Formula; Space group; Method; Result
RbLi2Be2F7; P42/nnm; ML-r2SCANh; ε_inf 1.86
Rb4CdBr6; R-3c; ML-r2SCAN+rVV10; mh 8.6 m₀
(1 0 1)-oriented Zr5As6 surface; Cmcm; ML-DFT-r2SCAN; surface energy γ 0.91 J m-2
K2RbMoF6; Fm-3m; ML-DFT-HSE06; ε_inf 2.00